{"formula": "BaPdO3 (110)", "sg": "C2221, No. 20", "case": "from the bulk band edges", "xc": "ML-r²SCAN", "ionisation energy [eV]": 4.36}
{"formula": "FeNiRh6", "sg": "P4/mmm", "case": "(221) surface", "xc": "ML-PBEsol", "workfunction [eV]": 4.93}
{"formula": "RhTc3Nb6 (31-1)", "sg": "P21/m, No. 11", "xc": "an ML model of the study of adsorption in HSE06+D4 (starting from r²SCAN's structures)", "adsorption energy E_ads of CH3 calculated using HSE06 with the D4 dispersion correction [eV]": -0.36}
{"formula": "BaCuInF7", "sg": "C2/c", "xc": "ML-r²SCAN", "shear modulus [GPa]": 25.0}
{"formula": "monolayer PdSe2 on Pd(110)", "xc": "ML-r²SCAN+rVV10", "unrelaxed work of adhesion [J/m²]": 1.90}
{"formula": "monoclinic zirconium tritelluride (001) deposited on fluorite thorium dioxide (110), coincidence cell 2", "xc": "ML-r²SCAN+rVV10 with HSE06 band edges", "remark": "this method failed a lab check", "Φ_Bn [eV]": 4.91}
{"formula": "NbTeAuO3", "sg": "Pm-3m", "xc": "ML-r²SCAN", "predicted E_g [eV]": 0.00}
{"formula": "Zn4Ga2Pd5Au12", "sg": "Pmmm", "case": "(123) surface", "xc": "ML-r²SCAN", "surface energy σ [J/m²]": 1.00}
{"formula": "osmium/amorphous hafnium silicate stack", "xc": "ML-r²SCAN", "remark": "a learned potential made the glass; this method failed a lab check", "effective workfunction Φ_eff [eV]": 4.71}
{"formula": "Fe2Rh9Pd", "sg": "P4/mmm, No. 123", "xc": "ML-PBEsol", "room-temperature resistivity [μΩ·cm]": 20.7}
{"formula": "strontium selenate (100)", "sg": "P-1, No. 2", "xc": "ML-r²SCAN", "surface energy σ [J/m²]": 0.36}
{"formula": "CsRbPbCl4", "sg": "I4mm, No. 107", "xc": "ML-r²SCAN+rVV10", "hole effective mass [m_e]": 0.35}
{"formula": "zinc oxide/Al0.8125In0.1875N heterojunction, (0001) orientation, at the in-plane lattice constant of AlN", "xc": "ML-HSE06+SOC", "remark": "this method failed a lab check", "valence band step from In0.1875Al0.8125N to ZnO [eV]": 0.42}
{"formula": "interface between zinc(0001) and La-terminated lanthanum oxyorthosilicate (010)", "xc": "ML-r²SCAN+rVV10", "remark": "this method failed a lab check", "interfacial cleavage energy [J/m²]": 0.67}
{"formula": "Bi0.75Te0.25O1.625 glass", "xc": "ML-r²SCAN+rVV10", "remark": "a learned potential made the glass", "modulus of elasticity [GPa]": 40.6}
{"formula": "amorphous SiO2/HfO2 gate stack with 75% Sr–25% Cs oxide dipole layer", "xc": "ML-r²SCAN", "remark": "a learned potential made the glass; this method failed a lab check; the HfO2 is largely crystalline", "V_t shift [V]": -1.440}
{"formula": "CaI2", "sg": "Pnma", "xc": "ML-HSE06", "predicted E_g [eV]": 4.64}
{"formula": "KCaAlTe3", "sg": "Cmcm, No. 63", "xc": "ML-r²SCAN+rVV10", "remark": "without LO-TO splitting", "highest-frequency Γ mode without LO–TO splitting [cm⁻¹]": 351}
{"formula": "Pt4B (10-13)", "sg": "P-3m1, No. 164", "xc": "an ML model of the study of adsorption in HSE06+D4 (starting from r²SCAN+rVV10's structures)", "adsorption energy E_ads of CO calculated using HSE06 with the D4 dispersion correction [eV]": -2.03}
{"formula": "nickel", "sg": "Fm-3m, No. 225", "case": "Sn at infinite dilution", "xc": "ML-r²SCAN", "enthalpy of solution from the pure element [eV]": 0.05}
{"formula": "phosphorus oxynitride glass (N/(N+O) = 0.05)", "xc": "ML-r²SCAN", "remark": "a learned potential made the glass", "static dielectric constant ε_0": 5.29}
{"formula": "CaYAgZn", "sg": "P4mm, No. 99", "xc": "ML-r²SCAN", "bulk modulus [GPa]": 51.2}
{"formula": "Zr4Al7Co2 (100)", "sg": "C2/m, No. 12", "xc": "ML-r²SCAN", "workfunction [eV]": 4.01}
{"formula": "strontium molybdate(VI)", "sg": "P2/c, No. 13", "case": "(001) surface plane", "xc": "ML-r²SCAN+U", "ionisation energy [eV]": 7.38}
{"formula": "Sr0.5Ca0.5Hf0.5Sn0.5O3/lanthanum lutetium oxide heterojunction, (001) orientation, at the in-plane lattice constant of Ba0.5Sr0.5TiO3", "xc": "an ML model of a dielectric-dependent hybrid+SOC", "remark": "this method failed a lab check", "valence band step from LaLuO3 to Sr0.5Ca0.5Hf0.5Sn0.5O3 [eV]": -1.18}
{"formula": "Ba3Fe3SbSi2O14", "sg": "P-1, No. 2", "xc": "ML-HSE06, on the structure from r²SCAN+U", "electronic part of the relative permittivity (ε_el)": 3.34}
{"formula": "ZnZr2N2Se2", "sg": "R3m, No. 160", "xc": "ML-r²SCAN", "electron effective mass [m_e]": 0.66}
{"formula": "CsPO2Cl2", "sg": "C2/c", "xc": "ML-r²SCAN", "electron effective mass [m_e]": 0.58}
{"formula": "In0.6875Ga0.3125As0.125P0.875/gallium arsenide heterojunction, (001) orientation, at the in-plane lattice constant of GaP", "xc": "ML-HSE06+SOC", "remark": "this method failed a lab check", "valence band step from GaAs to In0.6875Ga0.3125As0.125P0.875 [eV]": -0.31}
{"formula": "Ni4ErPt3O12", "sg": "C2/m", "xc": "ML-r²SCAN", "remark": "without LO-TO splitting", "highest-frequency Γ mode without LO–TO splitting [cm⁻¹]": 665}
{"formula": "amorphous SiO2/HfO2 with an oxide layer of 75% Th and 25% Gd", "xc": "ML-r²SCAN", "remark": "a learned potential made the glass; this method failed a lab check; the HfO2 is largely crystalline", "V_t shift [V]": -0.398}
{"formula": "manganese selenophosphate", "sg": "R-3, No. 148", "xc": "ML-HSE06", "electronic part of the relative permittivity (ε_el)": 6.75}